Every entry in this file is a machine-learned estimate of what the listed functional would return, not a calculated or measured result. Some random noise has been added.

Note that the ML-r2SCAN bulk-to-interface segregation energy for the O_i defect at the Si(001) face beneath a layer of BaSi6 (remark: an idealized interface) is -1.9 eV.
The ML-HSE06 prediction for the pairing energy (isolated defects minus complex) for neutral pair from neutral constituents of the H–Ag complex (H_Ge–Ag_i) in diamond-cubic germanium (Fd-3m) is about 2.4 eV.
The value we adopt for the ML-HSE06 binding energy (positive if they attract) (between neutral defects) of the complex formed by a substitutional bismuth impurity at the nitrogen site and a substitutional copper impurity at the boron site in hexagonal boron nitride is about 4.1 eV.
The ML-HSE06 total binding energy (fully separated minus clustered, neutral charge states throughout) for a vacant site bordered by two Zn and two In in substitutional positions in α-germanium is 4.2 eV.
The ML-HSE06 pairing energy (neutral defects, positive if bound) for Si on the O site neighboring the Cr interstitial in wurtzite zinc oxide is 3.8 eV.
Density functional theory with ML-r2SCAN+rVV10 puts the relaxed work of adhesion for a layer of Mo(110) on a substrate of LaScO3(010) with an amount of C equivalent to 1/4 ML sandwiched between them (remark: this method failed a lab check: a work of adhesion's change between two substrates) at 1.81 J/m².
For diamond-cubic germanium (Fd-3m) containing interstitial Co attached to a single CV defect (remark: all defects neutral), ML-HSE06 gives the interstitial-to-cluster binding energy as 3.8 eV.
For a system consisting of Rh(001) bonded to AlF3(10-10) with 2.5 atoms of P per square nanometre in between (remark: not checked against measurements), the ML-r2SCAN relaxed adhesion energy (work per area to split the interface, minimized over which surface keeps the impurity) is 0.01 J/m².
Applied to a defect pair of a selenium-on-oxygen substitution and interstitial iron (Se_O–Feᵢ) in C-type Y₂O₃, ML-HSE06 gives the E_b for neutral pair from neutral constituents (energy cost of separating the pair) as about 0.37 eV.
The ML-HSE06 functional places the binding energy (positive if they attract) (between neutral defects) for a substitutional Na dopant next to a substitutional Ru dopant in α-germanium at 1.35 eV.
Going by ML-r2SCAN, the interface segregation energy for one Ta atom in an interstitial position at the interface between Ti3Ga and Si(111) (remark: an idealized interface) should be -3.6 eV.
For diamond cubic Si (Fd-3m) containing an extra vanadium atom between lattice sites attached to a vacancy decorated with three Sn on adjacent substitutional sites, the ML-HSE06 interstitial trapping energy (energy before capture minus energy after, neutral charge states throughout) is 1.8 eV.
The best-site segregation energy (interface minus semiconductor interior) that ML-r2SCAN assigns to NbSi2 on Ge(110) with interstitial Nb at the interface (remark: an idealized interface) is -3.08 eV.
Checked the ML-HSE06 association energy (neutral defects, isolated defects minus complex) for the antimony-strontium pair (SbN–SrGa) in wurtzite GaN (P6₃mc, hexagonal) and got 0.2 eV.
Estimated association energy (neutral pair from neutral constituents, energy cost of separating the pair) for a titanium–manganese defect pair (Ti_Ge–Mnᵢ) in rutile GeO₂ (#136) (ML-HSE06): 1.42 eV.
